However they are worded, all statements below give machine-learned estimates of the named method's results, not calculations or measurements. Some random noise has been added.

The value we adopt for the surrogate HSE06 binding energy (neutral pair relative to its separate neutral parts, positive if bound) of the nearest-neighbour configuration of one Se atom in place of a host S atom and Te on the S sublattice in monolayer WS2 is about 0.7 eV.
Based on surrogate r2SCAN+rVV10, the interfacial work of separation for Au(001)/LiTaO3(10-10) (lithium niobate structure) with Mg at a dose of 1.4e15 cm^-2 between film and substrate (remark: this method failed a lab check: a work of adhesion's change between two substrates) is estimated at about 1.10 J/m².
Surrogate HSE06 | a defect pair in germanium with the O_i defect next to substitutional Na (remark: all defects neutral) | defect-defect binding energy | about 1.8 eV
Within the surrogate HSE06 approximation, the incremental binding energy (separate cluster and interstitial minus the combined complex, all neutral) for the Zn_i defect bound to a single Si4V defect in germanium takes the value 4.57 eV.
Surrogate r2SCAN | one As atom in place of a host Si atom located at the Si(001)/YRh boundary (remark: an idealized interface) | segregation energy (dopant energy at the best interface site minus that inside the semiconductor) | -0.9 eV
In this work, the relaxed work of separation (impurity left on the energetically preferred surface) for the interface between Ag(001) and Fe2P-type Pd2Si(11-21) containing O at 9.4 atoms per nm² (remark: not checked against measurements) at the surrogate r2SCAN level is about 1.37 J/m2.
Applied to one Ni atom in an interstitial position next to the Sn_Ge substitutional defect in SiGe (F-43m), surrogate HSE06 gives the pair binding strength (energy by which the neutral pair lies below its separate neutral constituents) as about 0.05 eV.
We consider the Cr interstitial and one H atom in an interstitial position in adjacent positions in the germanium lattice, for which the surrogate HSE06 pair binding energy (neutral charge states, negative if unbound) is 1.71 eV.
Within surrogate r2SCAN, the interfacial dopant segregation energy for an interstitial Au atom at the interface that Si(111) forms with CuZn (remark: an idealized interface) comes to -1.8 eV.
Within surrogate HSE06, the pair binding strength (energy by which the neutral pair lies below its separate neutral constituents) for one vanadium atom in an interstitial position in the first coordination shell of Se on the O sublattice in bixbyite Y2O3 comes to 0.3 eV.
The entry for Sc2O3 (Ia-3) with an extra H atom between lattice sites sitting right next to an extra H atom between lattice sites (remark: all defects neutral) records the surrogate HSE06 defect-pair binding energy as about 0.6 eV.
Surrogate r2SCAN+rVV10 predicts the relaxed work of separation (impurity left on the energetically preferred surface) for the Rh(111)/rock salt-type LiF(001) interface after the addition of 3.5 atoms/nm² of C (remark: this method failed a lab check: a work of adhesion's change between two substrates) to be about 0.3 J/m².
For the nearest-neighbour pair of the Cr interstitial and an interstitial O atom in InGaZnO4 (P2/m), surrogate HSE06 gives the pair dissociation energy (energy needed to split the neutral pair into isolated neutral defects) as 4.0 eV.
If surrogate HSE06 is used for Al occupying one Si site in the first coordination shell of the Ta interstitial in SiGe, ordered as zinc blende (the real alloy is random), the resulting complex binding energy (sum of the two neutral formation energies minus that of the neutral pair) is 1.6 eV.
